Surrogate-model predictions

| Formula | Space group | System | Functional | Remark | Result |
|---|---|---|---|---|---|
| monoclinic hafnium oxide | P2_1/c | zirconium-molybdenum pair (Zr_{Hf}–Mo_{Hf}) | ML-HSE06 | shallow levels aren't counted | charge-state transition level (+/0) referenced to the VBM 3.23 eV |
| m-zirconia | - | tantalum-tantalum pair (Ta_{Zr}–Ta_{Zr}) | surrogate HSE06 | - | E_bind (Ta_{Zr}[0] + Ta_{Zr}[0] + e⁻ → (Ta_{Zr}–Ta_{Zr})[−], > 0 is attractive) 0.18 eV |
| 4H-silicon carbide | - | complex formed by an interstitial vanadium atom and a vanadium-for-silicon substitution | ML-predicted HSE06 | - | E_bind (vanadium_{Si}[0] + vanadium_{i}[2+] → (vanadium_{Si}–vanadium_{i})[2+], > 0 is attractive) 1.32 eV |